I-42d CuInSe2(110) on Pnma Ca2GeO4(100); ML-r²SCAN+rVV10 with HSE06 band edges; valence band offset Ev(CuInSe2) − Ev(Ca2GeO4) 2.5 eV
Fm-3m magnesium germanide (110)/I-42d CuBS2 (101); ML-r²SCAN+rVV10 with HSE06 band edges; valence band offset Ev(Mg2Ge) − Ev(CuBS2) 1.2 eV
Fd-3m Ca2Nb2O7(110) on P-4m2 AlInP2(100) [zincblende (110)]; ML-r²SCAN+rVV10 with HSE06 band edges; valence band offset Ev(Ca2Nb2O7) − Ev(AlInP2) -1.7 eV
I4/mcm potassium azide (100)/P63mc cadmium sulfide (0001)A, lattice match 2; ML-r²SCAN+rVV10 with HSE06 band edges; valence band offset Ev(KN3) − Ev(CdS) -0.6 eV
P-421m BaS3(001) on Pbca HfO2(001); ML-r²SCAN+rVV10 with HSE06 band edges; valence band offset Ev(BaS3) − Ev(HfO2) 2.3 eV
Pnma barium chloride (100)/F-43m gallium antimonide (110); ML-r²SCAN+rVV10 with HSE06 band edges; valence band offset Ev(BaCl2) − Ev(GaSb) -4.0 eV
Pm-3m barium stannate (110)/F-43m silicon carbide (100); ML-r²SCAN+rVV10 with HSE06 band edges; valence band offset Ev(BaSnO3) − Ev(SiC) -1.9 eV
Pc Ag2ZnSiS4 (010)/I4/mmm KAgO (110); ML-r²SCAN+rVV10 with HSE06 band edges; valence band offset Ev(Ag2ZnSiS4) − Ev(KAgO) -0.7 eV
R-3m RbPrSe2 (10-14)/Fm-3m barium fluoride (110); ML-r²SCAN+rVV10 with HSE06 band edges (remark: 4f levels left out); valence band offset Ev(RbPrSe2) − Ev(BaF2) 5.0 eV
R-3m TlBiS2(0001) on I-4 ZnIn2Se4(100); ML-r²SCAN+rVV10 with HSE06 band edges; valence band offset Ev(TlBiS2) − Ev(ZnIn2Se4) 2.0 eV
Fm-3m BaO(100) on Pnma YF3(111); ML-r²SCAN+rVV10 with HSE06 band edges; valence band offset Ev(BaO) − Ev(YF3) 5.1 eV
P63/mmc MgMoN2 (0001)/Pm-3m potassium manganese fluoride (111), lattice match 2; ML-r²SCAN+rVV10 with HSE06 band edges; valence band offset Ev(MgMoN2) − Ev(KMnF3) 3.5 eV
C2/m Al2O3(100) on I4/mmm Ba2ZnN2(001); ML-r²SCAN+rVV10 with HSE06 band edges; valence band offset Ev(Al2O3) − Ev(Ba2ZnN2) -3.8 eV
P42/mnm SnO2(110) on Immm CsO(010); ML-r²SCAN+rVV10 with HSE06 band edges; valence band offset Ev(SnO2) − Ev(CsO) -2.7 eV
R-3m antimony telluride (0001)/Fm-3m lithium antimonide (110); ML-r²SCAN+rVV10 with HSE06 band edges; valence band offset Ev(Sb2Te3) − Ev(Li3Sb) -0.3 eV
P-421m barium trisulfide (001)/Fm-3m calcium oxide (100); ML-r²SCAN+rVV10 with HSE06 band edges; valence band offset Ev(BaS3) − Ev(CaO) -1.0 eV
I41/a barium tungstate (001)/Fm-3m cesium hexachloroplatinate (111); ML-r²SCAN+rVV10 with HSE06 band edges; valence band offset Ev(BaWO4) − Ev(Cs2PtCl6) -0.1 eV
Fm-3m cesium hydride (110)/P-4m2 InGaSb2 (100) [zincblende (110)]; ML-r²SCAN+rVV10 with HSE06 band edges; valence band offset Ev(CsH) − Ev(InGaSb2) -2.1 eV
Pm-3m RbHgF3 (100)/R-3m GST124 (0001); ML-r²SCAN+rVV10 with HSE06 band edges; valence band offset Ev(RbHgF3) − Ev(GeSb2Te4) -1.3 eV
P42/mnm MgF2(100) on P63/m PrBr3(10-10); ML-r²SCAN+rVV10 with HSE06 band edges (remark: 4f levels left out); valence band offset Ev(MgF2) − Ev(PrBr3) -3.7 eV
P42/mnm SnO2(100) on R-3m TlSbTe2(11-20); ML-r²SCAN+rVV10 with HSE06 band edges; valence band offset Ev(SnO2) − Ev(TlSbTe2) -3.2 eV
Cm AlGa3N4 (010) [wurtzite (11-20)]/Fm-3m sodium oxide (111); ML-r²SCAN+rVV10 with HSE06 band edges; valence band offset Ev(AlGa3N4) − Ev(Na2O) -0.3 eV
Fm-3m rubidium chloride (100)/P-4m2 AlGaAs2 (001) [zincblende (100)]; ML-r²SCAN+rVV10 with HSE06 band edges; valence band offset Ev(RbCl) − Ev(AlGaAs2) -3.4 eV
P63mc AlN(0001)B on I4/mmm OsAl2(001); ML-r²SCAN+rVV10 with HSE06 band edges; valence band offset Ev(AlN) − Ev(OsAl2) -3.4 eV